# Output of a DFT surrogate for possibly hypothetical materials (not calculations)

Formula; Space group; Method; Young's modulus [GPa]
Lu2PtIr3; R3; ML-r2SCAN meta-GGA; 225
triclinic BeCr2PaO6; P1; ML-r2SCAN+U; 191
Sc2Ni5Sb; Pbam; ML-r2SCAN meta-GGA; 150
monoclinic CaZn2F6; C2/m; ML-r2SCAN meta-GGA; 71
rhombohedral Rh4As3In; R-3m; ML-r2SCAN meta-GGA; 123
TbFeB4; Pbam; ML-r2SCAN meta-GGA; 439
RbInTi4Te3; Imma; ML-r2SCAN meta-GGA; 45
Sc5Te4Pt8Se; P4mm; ML-r2SCAN+rVV10; 89
CaMnSb3; Pbcm; ML-r2SCAN meta-GGA; 60
orthorhombic Bi2RaO4; Imm2; ML-r2SCAN+U; 53
tetragonal K8NbMo7O24; P4/mmm; ML-r2SCAN meta-GGA; 305
orthorhombic SrCuPd2O6; Cmmm; ML-r2SCAN+U; 160
triclinic Pr2Mn2Ni3As4O16; P-1; ML-r2SCAN+U; 130
tetragonal Sc2Mg2Pt4B; I4/mmm; ML-r2SCAN meta-GGA; 116
triclinic La8GaCoRh; P-1; ML-r2SCAN meta-GGA; 34
Li3Al2GaAg9; P-1; ML-DFT (PBEsol); 72